Throughout this document, values are a machine-learned model's estimates of what the named functional would produce, not calculations or measurements. Some random noise has been added.

Modelling the TiSe/Si(001) interface with boron at an interstitial site (remark: an idealized interface) with ML-estimated r2SCAN, one finds that the interfacial segregation energy is -2.5 eV.
The ML-estimated HSE06 data give the neutral binding energy (referenced to the two isolated neutral defects, positive if pairing is favoured) for the sodium adatom directly beside a single titanium atom replacing Mo in monolayer MoS₂ as 1.97 eV.
The best-site segregation energy (interface minus semiconductor interior) for a substitutional selenium atom at the buried interface of TaB-covered Si(110) (remark: an idealized interface), according to ML-estimated r2SCAN, is about -2.0 eV.
Property: segregation energy (minimum dopant energy over interface sites minus its energy within the semiconductor); system: nitrogen occupying one Si site placed at the ZrSi-on-Si(110) interface (remark: an idealized interface); ML-estimated r2SCAN value: about -2.34 eV.
For reference, the ML-estimated r2SCAN+rVV10 relaxed work of separation (cost per unit area of detaching the film, with the impurity on the more favourable face) for a layer of Ni(001) on a substrate of delafossite-type PtCoO₂(01-12) with sulfur at a dose of 5.1e14 cm^-2 sandwiched between them (remark: this method has passed no lab check, and failed one on pairs that react) is 1.3 J/m².
